Estimates, from a fitted model

For each compound: ML-estimated thermal conductivity λ [W/(m K)]; ML-estimated Debye temperature [K]; ML-estimated polycrystalline shear modulus [gigapascals]; ML-estimated melting point T_m [K]; ML-estimated bulk modulus B [GPa]
RbAlTe2 | 1.1, 140, 9.2, 1065, 16
Ta9Re21Si4Ge3Mo | 9, 310, 127, 2409, 290
NaP3H2O9 | 1.7, 410, 19.3, 689, 31
Mn2(SeO3)F2 | 1.8, 360, 29.9, 1142, 68
YbBe0.1Mg1.9Bi2 | 2.5, 190, 24.1, 1151, 39
ZrAg2Se3 | 0.42, 170, 17.5, 1180, 48
SeCoSb | 6.3, 370, 75, 1305, 110
Cu3TaS3.7Se0.3 | 3.0, 260, 24.1, 1380, 45
Sm4Sc2NiS10 | 1.1, 320, 38.5, 1668, 80
CoBiSeSr2 | 1.1, 200, 23.8, 1349, 43
Zr6MnCd8O21 | 2.8, 420, 60, 1787, 160
Na4Al2O5 | 3.3, 530, 37.2, 1452, 71
MgSb | 2.9, 250, 23.4, 999, 42
SrZn2F6 | 2.6, 350, 27.5, 1264, 69
Na2Ga2Cu3Sn3O13 | 3.7, 460, 59, 1549, 130
chalcopyrite SnMnAs2 | 5.6, 230, 23.6, 923, 52